Calculated results with some random noise added

We ran approximate HSE06 on a complex of a Ca atom occupying a Hf site and Sc in place of one Hf atom in monoclinic HfO2 and found that its Fermi-level-dependent binding energy at the conduction band's bottom is -0.63 eV.
We ran approximate HSE06 on Ca replacing a Zr atom next to an O vacancy in monoclinic ZrO2 (remark: the host may rearrange around Ca_Zr(0)) and found that its neutral binding energy is 6.14 eV.